Estimated by a model fitted to DFT

{"formula": "4H-SiC", "sg": "P63mc, hexagonal", "case": "Ba-Sc pair (Ba_Si–Sc_Si)", "xc": "estimated HSE06", "remark": "shallow levels aren't counted", "E(0/-1) - E_VBM [eV]": 0.92}
{"formula": "ferroelectric orthorhombic HfO2", "case": "pair made of a F interstitial defect and a vanadium interstitial defect", "xc": "ML-predicted HSE06", "remark": "shallow levels aren't counted", "E(-2/-3) - E_VBM [eV]": 5.53}